- Sc₆TeO₁₂ in R-3, neutral O vacancy, O-rich conditions: ML-r2SCAN meta-GGA defect formation energy 3.4 eV
- CoLaO₃ in C2/c, neutral O vacancy, O-rich conditions: ML-r2SCAN+rVV10 defect formation energy 2.9 eV
- ZnSr₂N in Cmcm, neutral Zn vacancy, Zn-rich conditions: ML-r2SCAN meta-GGA defect formation energy 0.6 eV
- ordered La₄Sb₁.₅P₁.₅ in C2, neutral Sb vacancy, Sb-rich conditions: ML-r2SCAN+rVV10 defect formation energy 4.0 eV
- MgNp4Cd3Rh4O24 in P-31c, neutral O vacancy, O-rich: ML-r2SCAN meta-GGA defect formation energy 1.6 eV
- IrCoRe₂ in Cmcm, neutral Ir vacancy, Ir-rich conditions: ML-r2SCAN meta-GGA defect formation energy 3.4 eV
- RhLaSr in Pmmn, neutral Sr vacancy, Sr-rich conditions: ML-r2SCAN meta-GGA defect formation energy 1.7 eV
- LiLaO₃ in R-3c, neutral Li vacancy, Li-rich conditions: ML-r2SCAN meta-GGA defect formation energy 4.1 eV
- Sc35Al12N25 in C2/m, neutral Sc vacancy, Sc-rich: ML-r2SCAN meta-GGA defect formation energy 2.3 eV
- Ir₃Ca₄O₁₀ in Cmce, neutral Ir vacancy, Ir-rich conditions: ML-r2SCAN meta-GGA defect formation energy 1.1 eV
- chalcopyrite ZnSiN₂, neutral Zn vacancy, Zn-rich conditions: ML-r2SCAN meta-GGA defect formation energy 5.4 eV
- Ge₉H₁₇PO₆ in P2₁, neutral P vacancy, P-rich conditions: ML-r2SCAN+rVV10 defect formation energy 2.1 eV